Q: What does ML-r2SCAN+rVV10 with HSE06 band edges give for AuBr(001) [P4₂/ncm]/BaZrO₃(100) [Pm3̄m]?
A: The valence offset (film less substrate) is 0.32 eV.